Estimates, from a fitted model

# ML-estimated Debye temperature [K]; ML-estimated thermal conductivity κ [W m⁻¹ K⁻¹]; ML-estimated formation enthalpy [eV/atom]; ML-estimated atomic volume Ω [Å³]
BaAlPt (P213), 191, 6.1, -0.87, 25
H6IrLi4, 453, 4.23, -0.47, 8.9
ZrNi2Ge, 340, 8.2, -0.70, 14.1
Si9Ge3B36C, 956, 23.1, -0.11, 10.2
TiSbTe, 308, 2.53, -0.63, 23
K6NbRbAs4, 175, 0.79, -0.61, 34
Ag3Ga, 208, 97, -0.05, 16.6
Gd0.04Dy1.96Pd2Pb, 191, 18.0, -0.88, 22
TaSe1.29S0.71, 202, 8.2, -1.02, 21
Na0.42Cu3Sr0.58Ru4O12, 515, 6.0, -1.23, 10.3
Y3Ga2Pd2, 264, 10.7, -0.88, 21
IrAsSe, 351, 10.9, -0.64, 17.4
SmGa3Ni3, 335, 20.9, -0.55, 15.5
CNb2Pd, 351, 18.0, -0.50, 14.0
Al10Sn3, 298, 87, 0.00, 19.3
ErPd4P, 264, 23.0, -0.88, 15.9
Mo0.98Cu0.02, 449, 120, 0.00, 15.5
TbZrTiAlFe, 279, 5.7, -0.33, 19.4
TiBi2, 205, 3.44, -0.27, 24
NaF0.95Cl0.05, 470, 10.2, -2.94, 13.1
SnPS, 254, 2.20, -0.35, 23
BaPd2P2, 263, 20.7, -0.87, 20
LaP2Si6, 449, 5.4, -0.38, 19.9
VCu2Tl (I4/mmm, tetragonal), 196, 15.6, 0.15, 14.9